However they are worded, all statements below give machine-learned estimates of the named method's results, not calculations or measurements. Some random noise has been added.

In the case of the Ni-on-Si substitution directly beside an extra Fe atom between lattice sites in silicon (remark: all defects neutral), the binding energy from ML-estimated HSE06 is about 1.9 eV.
Here the neutral-pair binding energy for the centre in zinc-blende InP resulting from the capture of a single Fe interstitial by an empty In lattice site is given by ML-estimated HSE06 as 4.5 eV.
Question: For Fe occupying one Si site and the Co_Si substitutional defect in adjacent positions in the Si (Fd-3m) lattice, what is the pair binding strength (energy by which the neutral pair lies below its separate neutral constituents) in ML-estimated HSE06? Answer: about 0.8 eV.
Modelling N substituting for Si at the Si(111) face beneath a layer of LaGe (remark: an idealized interface) with ML-estimated r2SCAN, one finds that the segregation energy (final minus initial energy as the dopant leaves the semiconductor interior for the best interface site) is -3.1 eV.
In the ML-estimated r2SCAN+rVV10 description of an interface holding B at 0.50 monolayer coverage between NiAl(110) and VSi-ended A15-type V3Si(001) (remark: this method has passed no lab check, and failed one on pairs that react), the film-substrate work of separation (including relaxation, with the impurity remaining on the surface where it is more stable) is about 3.7 J/m².
With the ML-estimated HSE06 functional, the pair binding energy for the 1NN complex of a single Cl interstitial with one Cl atom in place of a host O atom in In2O3 (Ia-3) (remark: all defects neutral) works out to 2.5 eV.
At the ML-estimated HSE06 level, the binding energy of the added interstitial for the defect in Ge (Fd-3m) made by adding the Al interstitial to a single Bi3V defect (remark: all defects neutral) is 2.3 eV.
Evaluating the relaxed separation energy per unit area for YTaO4(010) (M′-fergusonite structure) covered first with C impurities at 3.7e14 cm⁻² and then with Ir(111) (remark: not checked against measurements) with ML-estimated r2SCAN gives 0.1 J/m2.
ML-estimated HSE06 puts the interstitial binding energy (relative to the existing neutral cluster and a distant neutral interstitial, positive if bound) for Ta at an interstitial site attached to a dopant-vacancy complex of composition N2V in silicon at 2.0 eV.
